Machine-learning estimates, not calculations

alpha-Al2O3, nearest-neighbour configuration of Si occupying one O site and a single Ge atom replacing Al by ML-HSE06 -> binding energy (positive if they attract) (Ge_Al(+1) + Si_O(+4) → Ge_Al–Si_O(+5)) -0.94 eV
HfZrO4 (Pc), P occupying one O site directly beside substitutional Fe on the Hf site, an ordered alloy by ML-HSE06 -> energy gain upon Fe_Hf(-3) + P_O(-1) → Fe_Hf–P_O(-4) 0.1 eV
4H-SiC (P63mc), first-neighbour pair formed by P occupying one C site and the Cl_i defect by estimated HSE06 -> energy lowering upon pairing, P_C(+1) + Cl_i(+1) → P_C–Cl_i(+2) -0.52 eV
silicon, nearest-neighbor pair of a Li_i interstitial and substitutional P on the Si sublattice by ML-HSE06 (remark: shallow levels aren't counted) -> CBM-referenced depth of ε(+2/0) 0.27 eV
monoclinic HfO2 (P21/c), Si at a site normally held by O paired with the Zr-on-Hf substitution at nearest-neighbour distance by surrogate HSE06 -> binding energy for Si_O(+2) + Zr_Hf(0) → Si_O–Zr_Hf(+2) 0.22 eV
wurtzite GaN (P63mc), substitutional Hf on the Ga site directly beside an interstitial Ga atom by ML-HSE06 -> binding energy at E_F = mid-gap -0.89 eV
ZnO (P63mc), +1 state of the B interstitial, wurtzite by ML-estimated r2SCAN -> hopping barrier for long-range diffusion 1.09 eV
monoclinic ZrO2, Sn on the Zr sublattice immediately neighbouring the Zr vacancy by estimated HSE06 -> binding energy for all-neutral constituents 0.18 eV